Estimated by a model fitted to DFT

Within ML-predicted DFT-r2SCAN, Mo diffusing interstitially in corundum alumina (1+ charge state) is found to have a migration barrier of 2.99 eV.
B on Ga's site next to Ta on Ga's site in zinc-blende GaAs [F-43m] was studied in surrogate DFT-HSE06, where its E$_{b}$ (($\mathrm{B_{Ga}}$–$\mathrm{Ta_{Ga}}$) (q = 0) formed from $\mathrm{B_{Ga}}$ (q = 0) + $\mathrm{Ta_{Ga}}$ (q = 0), energy released on pairing) equals 0.09 eV.
A complex of a Ca-for-In substitution and a Ti-for-In substitution in bixbyite indium oxide was studied in ML-predicted DFT-HSE06, where its E$_{b}$ (($\mathrm{Ca_{In}}$–$\mathrm{Ti_{In}}$) (q = +1) formed from $\mathrm{Ca_{In}}$ (q = 0) + $\mathrm{Ti_{In}}$ (q = +1), energy released on pairing) equals 0.33 eV.
A complex of a Ca-for-Ge substitution and a Sb-for-Ge substitution in rutile germanium dioxide [No. 136] was studied in surrogate DFT-HSE06, where its E$_{b}$ (Fermi level at the conduction band minimum, energy released on pairing) equals 0.85 eV.